Estimates, from a fitted model

For each compound: ML-estimated bandgap [eV]; ML-estimated bulk modulus [GPa]; ML-estimated ε_0; ML-estimated Debye characteristic temperature [K]; ML-estimated atomic volume Ω [Å^3]
ZrHg<sub>3</sub>Te<sub>2</sub>F<sub>6</sub> | 3.02, 38.4, 19.3, 173, 20.0
I<sub>4</sub>S | 1.62, 9.8, 7.4, 101, 39.7
LiMgGa2AlS6 | 3.82, 47.0, 8.9, 338, 20.4
C<sub>4</sub>H<sub>8</sub>O<sub>2</sub>FBr | 5.93, 12.2, 4.09, 266, 10.03
Zn<sub>0.56</sub>Cd<sub>0.44</sub>S | 2.93, 69, 8.6, 273, 22.0
Cl4 I2 Pd1 Rb2 | 1.57, 15.4, 9.2, 140, 31.4
CuZn<sub>2</sub>MnTe<sub>4</sub> | 1.56, 45.4, 10.8, 198, 27.8
Ca<sub>0.6</sub>Ba<sub>1.4</sub>GeP<sub>2</sub> | 0.98, 45.0, 18.3, 277, 27.4
LaErSSeO | 2.61, 82, 18.8, 263, 21.8
Ba<sub>2</sub>Eu<sub>2</sub>Pt<sub>2</sub>Cu<sub>2</sub>O<sub>11</sub> (P4/mmm) | 1.52, 121, 16.5, 311, 13.26
HGeB2.94P0.06O7 | 6.04, 66, 5.7, 576, 9.97
ZrTl<sub>2</sub>Br<sub>2</sub>Cl<sub>4</sub> | 3.55, 18.7, 17.1, 142, 29.3
CsGaCdSe3 | 2.55, 22.0, 8.8, 156, 31.3
NaAl0.99Ga0.01Te2 | 2.35, 23.8, 15.0, 181, 29.0
Te<sub>0.4</sub>I<sub>0.6</sub> | 1.28, 14.2, 15.2, 121, 39.6
S5TiY2 | 1.18, 85, 25.0, 378, 19.54
DyW<sub>2</sub>BiO<sub>9</sub> | 3.28, 102, 25.5, 319, 13.84
HgCuBr<sub>4</sub> | 2.11, 14.0, 8.4, 113, 28.7
BaZnGe<sub>0.25</sub>Sn<sub>0.75</sub>Se<sub>4</sub> | 2.23, 29.7, 10.2, 194, 29.6
NiGeCl<sub>6</sub> | 3.19, 17.6, 5.0, 223, 23.8
In<sub>0.13</sub>TeSi<sub>0.87</sub> | 1.12, 30.1, 17.9, 199, 28.7
Sc<sub>3</sub>RuS<sub>3</sub>I<sub>3</sub>Cl<sub>3</sub> | 1.55, 24.1, 9.4, 188, 26.9
ZnHg5Te6 | 0.14, 44.1, 18.3, 145, 32.7
LiYb(Te<sub>2</sub>O<sub>5</sub>)<sub>2</sub> | 3.00, 46.5, 16.4, 278, 15.11
Ca<sub>2</sub>Sc<sub>2</sub>Se<sub>3</sub>O<sub>2</sub> | 2.47, 70, 16.6, 299, 20.0
ZnIn<sub>2</sub>Se<sub>3.4</sub>Te<sub>0.6</sub> | 1.73, 37.2, 10.5, 201, 27.8
Cs2AgSbBr5.72Zn0.28 | 2.13, 22.3, 11.5, 141, 35.0
YTaClO<sub>4</sub> | 3.91, 100, 14.9, 348, 14.98
Mg<sub>0.18</sub>Fe<sub>0.82</sub>CO<sub>3</sub> (R-3c) | 3.48, 116, 8.0, 532, 9.91
CsGd<sub>3</sub>O<sub>5</sub> | 4.85, 93, 18.4, 315, 17.03
Sn<sub>0.3</sub>Ca<sub>0.7</sub>S | 2.35, 55, 21.8, 331, 23.8
Rb<sub>10</sub>H<sub>4</sub>Se<sub>0.02</sub>S<sub>0.98</sub> | 3.20, 7.2, 6.4, 114, 43.3